# Predictions of a model fitted to DFT for possibly hypothetical materials (not simulated directly)

Q: What does an ML model of a learned potential give for amorphous As28Sb33Se39?
A: The mass density is 5.1 g/cm³.

Task: estimate the ML model of a learned potential result for amorphous As38Ge18Se27Te17.
Answer: mass density 4.6 g/cm³

Task: estimate the ML model of a learned potential result for amorphous aluminum tantalum scandium oxide (Al₀.₄₄Ta₀.₃₂Sc₀.₂₄O₁.₈₂).
Answer: mass density 5.1 g/cm³

Q: What does an ML model of a learned potential give for a-O-As (22 at.% As, balance O)?
A: The mass density is 3.5 g/cm³.

Q: What does an ML model of a learned potential give for amorphous Sc62Sb38 oxide?
A: The mass density is 4.2 g/cm³.

Q: What does an ML model of a learned potential give for a-Sb-Ge-S-Ga-Si (24 at.% Ge, 12 at.% S, 8 at.% Ga and 5 at.% Si, balance Sb)?
A: The mass density is 5.2 g/cm³.

Q: What does an ML model of a learned potential give for a-Sb-As-S (26 at.% As and 18 at.% S, balance Sb)?
A: The mass density is 5.4 g/cm³.

Task: estimate the ML model of a learned potential result for amorphous aluminum silicon titanium oxide (Al₀.₇₅Si₀.₁₈Ti₀.₀₇O₁.₆₂₅).
Answer: mass density 2.8 g/cm³

Task: estimate the ML model of a learned potential result for amorphous Si60Ti40 oxide.
Answer: mass density 2.7 g/cm³

Task: estimate the ML model of a learned potential result for amorphous Sb22Te78.
Answer: mass density 6.1 g/cm³

Q: What does an ML model of a learned potential give for a-(Si₀.₇₆Ti₀.₂₄)O₂?
A: The mass density is 2.4 g/cm³.

Task: estimate the ML model of a learned potential result for amorphous germanium strontium aluminum oxide (Ge₀.₅₄Sr₀.₃₆Al₀.₁O₁.₅₉).
Answer: mass density 3.9 g/cm³

Task: estimate the ML model of a learned potential result for a-Te-Se (15 at.% Se, balance Te).
Answer: mass density 5.7 g/cm³

Q: What does an ML model of a learned potential give for a-Si₂₂.₇Ta₁₁.₇O₄₇.₂N₁₈.₄?
A: The mass density is 4.3 g/cm³.

Q: What does an ML model of a learned potential give for amorphous magnesium yttrium silicon tantalum oxide (Mg₀.₃₆Y₀.₃₃Si₀.₂₃Ta₀.₀₈O₁.₅₁₅)?
A: The mass density is 4.3 g/cm³.

Q: What does an ML model of a learned potential give for amorphous silicon tantalum lanthanum oxide (Si₀.₅₇Ta₀.₃₅La₀.₀₈O₂.₁₃₅)?
A: The mass density is 4.3 g/cm³.